Surrogate-model predictions for possibly hypothetical materials (not first-principles results).

According to ML-r2SCAN with hybrid band edges, the amorphous La0.6B0.4O1.5–ML MoS2 interface (remark: a learned potential made the glass; this method failed a lab check) has an electron injection barrier of 3.79 eV.
According to ML-r2SCAN with hybrid band edges, the amorphous CaSiO3–4H-SiC interface (remark: a learned potential made the glass; this method failed a lab check) has an electron injection barrier of 1.48 eV.
At the ML-r2SCAN with hybrid band edges level, amorphous Be2In2O5 on 4H-SiC (remark: a learned potential made the glass; this method failed a lab check) shows an electron injection barrier of -1.43 eV.
According to ML-r2SCAN with hybrid band edges, the amorphous Ho0.9Si0.1O1.55–Si3Ge interface (remark: a learned potential made the glass; this method failed a lab check; 4f levels left out) has an electron injection barrier of 2.02 eV.